Neural-network predictions for possibly hypothetical materials

Crystal, Method, Remark, Result
indium arsenide–AlGaSb (Al fraction 0.9375) heterointerface (substrate: GaAs0.25Sb0.75(110)), ML-HSE06+SOC, this method failed a lab check, valence-band edge of InAs above that of Al0.9375Ga0.0625Sb -0.33 eV
zinc telluride–CdSTe (Te fraction 0.0625) heterointerface (substrate: InP(001)), ML-HSE06+SOC, this method failed a lab check, valence-band edge of ZnTe above that of CdS0.9375Te0.0625 1.22 eV
In0.75Al0.1875Ga0.0625As–Al0.875Ga0.125As0.8125P0.1875 heterointerface (substrate: In0.5Al0.5As(001)), ML-HSE06+SOC, this method failed a lab check, valence-band edge of In0.75Al0.1875Ga0.0625As above that of Al0.875Ga0.125As0.8125P0.1875 0.32 eV
InGaP (In fraction 0.625)–GaAsP (P fraction 0.6875) heterointerface (substrate: GaAs(001)), ML-HSE06+SOC, this method failed a lab check, valence-band edge of In0.625Ga0.375P above that of GaAs0.3125P0.6875 -0.23 eV
In0.25Ga0.75Sb/Hg0.5Zn0.5Se on InP(001), ML-HSE06+SOC, this method failed a lab check, valence-band edge of In0.25Ga0.75Sb above that of Hg0.5Zn0.5Se 1.34 eV
InAlP (In fraction 0.5625)–InGaSb (In fraction 0.125) heterointerface (substrate: GaAs(001)), ML-HSE06+SOC, this method failed a lab check, valence-band edge of In0.5625Al0.4375P above that of In0.125Ga0.875Sb -1.83 eV
Hg0.375Cd0.125Mg0.5Te–MgSSe (Se fraction 0.8125) heterointerface (substrate: CdTe(001)), ML-HSE06+SOC, this method failed a lab check, valence-band edge of Hg0.375Cd0.125Mg0.5Te above that of MgS0.1875Se0.8125 1.11 eV
In0.3125Ga0.6875As0.75Sb0.25/AlAs0.8125Sb0.1875 on InAs(001), ML-HSE06+SOC, this method failed a lab check, valence-band edge of In0.3125Ga0.6875As0.75Sb0.25 above that of AlAs0.8125Sb0.1875 0.42 eV
In0.125Ga0.875As0.25P0.75–gallium arsenide heterointerface (substrate: GaAs0.125P0.875(001)), ML-HSE06+SOC, this method failed a lab check, valence-band edge of In0.125Ga0.875As0.25P0.75 above that of GaAs -0.43 eV
In0.875Al0.125As0.1875P0.8125–gallium antimonide heterointerface (substrate: GaAs(001)), ML-HSE06+SOC, this method failed a lab check, valence-band edge of In0.875Al0.125As0.1875P0.8125 above that of GaSb -1.36 eV
GaAsSb (Sb fraction 0.375)–gallium antimonide heterointerface (substrate: GaAs(001)), ML-HSE06+SOC, this method failed a lab check, valence-band edge of GaAs0.625Sb0.375 above that of GaSb -0.59 eV
Al0.9375Ga0.0625As0.875P0.125–AlAsP (P fraction 0.625) heterointerface (substrate: GaAs(001)), ML-HSE06+SOC, this method failed a lab check, valence-band edge of Al0.9375Ga0.0625As0.875P0.125 above that of AlAs0.375P0.625 0.19 eV